* KNaZnAs2O7 (space group P21/c): ML-r2SCAN incompressibility 39.9 GPa
* Sn2SO4(311) slab (space group Fddd, orthorhombic), from the bulk band edges: ML-r2SCAN E_vac − E_VBM 5.60 eV
* Hf(0001)/thortveitite-structured Y2Si2O7(111) interface: ML-r²SCAN+rVV10 with HSE06 band edges barrier height ΦBn 1.69 eV
* Dy2Ho2Ir2Rh (space group R-3m, rhombohedral): ML-r2SCAN modulus of rigidity 42.7 GPa
* BeSiSbP (space group Cc, monoclinic), temperature: 300: ML-r2SCAN average lattice thermal conductivity κL at 300 K without isotope scattering (Boltzmann transport equation, r2SCAN) 55 W/m·K
* Mg7ZnTe8 (space group F-43m), Al on Mg's site, in the growth that favours it most: ML-r²SCAN+rVV10 with HSE06 band edges (remark: further charges may be stable) formation energy with the Fermi level at midgap 0.00 eV
* RbNi2P2 (space group C2/m, monoclinic): ML-r²SCAN, quasi-harmonic to first order r²SCAN orientation-averaged coefficient of linear thermal expansion at 300 K 16.7 10⁻⁶/K
* Pm-3m NdZn(100) on Fm-3m Rh(111): ML-r²SCAN+rVV10 (remark: this method failed a lab check) work per unit area to separate the interface into two free surfaces 4.10 J m⁻²
* YCuS2(100) with a Ga(111) overlayer, fit 2: ML-r²SCAN+rVV10 with HSE06 band edges (remark: this method failed a lab check) barrier height ΦBn 0.81 eV
* Mg7CdZn16S24 (space group Pm, monoclinic): ML-r²SCANh (remark: without LO-TO splitting) highest-frequency Γ mode without LO–TO splitting 388 cm-1
* CaZr0.5Ge0.5O3/LaGaO3, pseudomorphic on AgTaO3(001): an ML model of a dielectric-dependent hybrid with spin–orbit coupling (remark: this method failed a lab check) conduction band step from CaZr0.5Ge0.5O3 to LaGaO3 -0.46 eV
* Zr5NiSb3(0001) slab (space group P6_3/mcm, hexagonal): ML-r2SCAN E_surf 1.45 J m⁻²